Estimated by a model fitted to DFT

* GeO2 (P3121), Br hopping via vacancies, α-quartz, on O's site, paired with a vacancy of O, charge +1: estimated r2SCAN kinetic barrier to long-range diffusion 3.46 eV
* LaAlO3, Si(i) in charge state 0, rhombohedral: ML-predicted r2SCAN long-range migration barrier 1.43 eV
* bulk hexagonal BN, Lu on interstitial sites in charge state +3: surrogate r2SCAN migration energy 0.79 eV
* SnO (P4/nmm), interstitial palladium diffusion, tetragonal, charge +1: ML-r2SCAN migration barrier 0.6 eV
* HfO2 (P21/c), migration of interstitial S, monoclinic, charge 0: ML-estimated r2SCAN energy barrier for diffusion (excluding formation) 1.87 eV
* ZrO2, S(i), q = +2, tetragonal: ML-HSE06 energy barrier for diffusion (excluding formation) 1.47 eV
* wurtzite GaN, mobile interstitial F with charge +1: surrogate r2SCAN migration energy 1.73 eV
* ZnS, Ta on interstitial sites [+2], zinc-blende: ML-estimated r2SCAN long-range migration barrier 1.28 eV
* orthorhombic Si2N2O, Bi on interstitial sites, q = 0: surrogate r2SCAN migration barrier 0.86 eV
* C (Fd-3m), Cr migration by the interstitial mechanism, diamond-cubic, charge 0: surrogate HSE06 migration energy 2.95 eV
* In2O3, vacancy-mediated Te_O (V_O partner) with charge +2, bixbyite: estimated r2SCAN migration barrier 2.7 eV
* wurtzite AlN, interstitially diffusing P in charge state +1: ML-HSE06 diffusion barrier 1.2 eV